Estimates, from a fitted model

# ML-estimated optical refractive index; ML-estimated hardness [GPa]; ML-estimated bulk modulus [GPa]; ML-estimated enthalpy of formation ΔH_f [eV/at.]
Br3 Mn1 Na1 (P6$_{3}$/mmc, #194): 1.76, 0.57, 17.7, -1.47
Ca1 Na2 S4 Si1: 2.03, 1.91, 36.4, -1.53
NaSn2BiO6 (P21/m): 2.14, 7.2, 140, -1.77
Al1 Cl6 Na1 Rb2: 1.61, 0.98, 23.2, -2.18
CaH2SeO5 (C2/c): 1.62, 2.84, 53, -1.63
O3 Rb3 Rh1 (C2/m, #12): 1.84, 2.08, 30.6, -1.35
F6 Ge1 Te1: 1.57, 2.40, 27.3, -2.19
Cu4 F4 Fe1 N2 O6: 1.93, 3.11, 48.9, -1.03
Cr3 Cs3 O12 Tl2: 1.96, 2.65, 27.8, -1.78
Al1 Lu1 Te3: 2.95, 2.03, 27.2, -1.03
H8 Mg1 O8 Te1 (P2$_{1}$/c, #14): 1.59, 1.51, 40.3, -1.31
AgFe(SiO3)2: 1.93, 9.0, 117, -2.31
Ca1 Sb2 Te4: 4.78, 0.76, 34.9, -0.56
Ga3 Hg2 S8 Tl3: 2.60, 1.19, 32.8, -0.56
Co$_{0.36}$Zn$_{0.64}$O: 2.09, 5.3, 147, -1.60
Ga5 O12 Sc3: 1.96, 14.7, 191, -2.90
Ca$_{0.31}$Tb$_{1.69}$CoO$_{4}$: 2.11, 8.9, 158, -3.03
K2Ca2Mo3O12: 1.71, 3.01, 32.4, -2.47
RbPdZr2F11: 1.46, 3.55, 24.9, -3.37
ZnAlTiO4(OH): 1.97, 8.9, 131, -2.63
N2H8BeCl4: 1.58, 0.78, 16.0, -0.86
Ga1 Na1 O4 Ti1: 1.84, 5.6, 80, -2.67
HoBrO: 2.01, 2.77, 46.6, -3.29
Mg0.007Sc0.028Zr0.035Al0.93N: 2.17, 17.2, 192, -1.64